Estimates for ideal, clean interfaces

When CoAl(110) on a BaAg5(0001) substrate is calculated with ML-r2SCAN+rVV10, the work of separation is 2.4 J/m².
When MgPd(100) on a cubic CdSe(100) substrate is calculated with ML-r2SCAN+rVV10 (remark: this method failed a lab check: work of separation), the work of separation is 1.7 J/m².
We ran ML-r2SCAN+rVV10 on TaS2(0001) on a BaZnF4(010) substrate (remark: this method failed a lab check: work of separation) and found that its work of separation is 0.3 J/m².
When V(100) on a Be(10-11) substrate is calculated with ML-r2SCAN+rVV10, the work of separation is 3.5 J/m².